Estimates, from a fitted model

# ML-estimated energy gap [eV]; ML-estimated enthalpy of formation [eV/atom]; ML-estimated room-temperature thermal conductivity [W/(m K)]
Mg2Al2Se3Te1.7S0.3: 3.04, -1.2, 1.89
KLaGeTe4: 1.29, -1.0, 0.71
YbV2BiSe8: 0.27, -0.8, 0.83
Mn0.26Zn0.74SiN2: 3.96, -1.0, 9.9
Be2Al4Fe2Se3O8: 2.29, -2.4, 4.06
BaIn4Te4S3: 1.78, -0.8, 0.55
Sn0.3Ge0.7Se: 1.00, -0.34, 0.82
Ba0.85Sr0.15Fe2Se4O12: 2.41, -1.5, 2.18
Sc0.8Y0.2TlS2: 1.60, -1.6, 1.20
CdHg(OSiN)4: 3.52, -1.6, 4.42
K2InCu2S4: 1.91, -0.9, 1.19
Ba2ZnO2Cu2S2: 2.59, -1.7, 1.58
Li8N2O: 2.81, -0.9, 4.24
GeSe4Si: 2.35, -0.46, 1.98
LiSeO3: 4.95, -1.4, 1.76
LaIn3Se6: 1.06, -1.1, 0.58
In3Te2S: 0.65, -0.46, 0.80
LiLuSiS4: 3.63, -1.5, 1.69
GdEuO3: 3.67, -3.6, 3.81
NaGaSi3Se8: 2.83, -0.72, 0.86
Sb2Se0.95S0.05OI2: 1.71, -0.60, 0.77
Ba0.04Mg1.96C3: 2.28, 0.15, 11.1
In0.69Al0.31As0.2Sb0.8 (F-43m): 0.67, -0.21, 3.36
Al3.5Ga0.5C3: 2.32, -0.27, 11.8